Machine-learning estimates, not calculations

crystal, theory, remark, interfacial work of separation [J m⁻²]
P63/mmc Ru(0001) on Fm-3m SnTe(111), surrogate r2SCAN+rVV10, this method failed a lab check: work of separation, 1.3
film of bcc Cs(100) on orthorhombic AlGaN2(010) [wurtzite (10-10)], surrogate r2SCAN+rVV10, this method failed a lab check: work of separation, 0.8
film of face-centered cubic Th(110) on cubic LaPb3(110), surrogate r2SCAN+rVV10, -, 2.4
film of ε-Cu15Si4(100) on B1 LaBi(100), surrogate r2SCAN+rVV10, -, 1.6
film of trigonal V6C5(0001) on tetragonal CdZnTe2(100) [zincblende (110)], surrogate r2SCAN+rVV10, this method failed a lab check: work of separation, 1.4
film of tetragonal WSi2(001) on rhombohedral RbHoS2(10-11), surrogate r2SCAN+rVV10, this method failed a lab check: work of separation, 0.8
P63/mmc GaSe(0001) on I4/mmm Rb2CaH4(001), surrogate r2SCAN+rVV10, -, 0.2
film of hexagonal Zr(0001) on tetragonal MoSi2(110), surrogate r2SCAN+rVV10, -, 4.1
film of cubic MgRh2O4(100) on trigonal Te(10-10), surrogate r2SCAN+rVV10, -, 1.6
film of C49 HfGe2(010) on tetragonal Cu2ZnGeSe4(001), surrogate r2SCAN+rVV10, this method failed a lab check: work of separation, 1.2
P42/mnm MgH2(110) on Fm-3m Rb2PtCl6(100), surrogate r2SCAN+rVV10, -, 0.2
Na(110)/scheelite-type LiYF4(101) interface, surrogate r2SCAN+rVV10, this method failed a lab check: a work of adhesion's change between two substrates, 0.4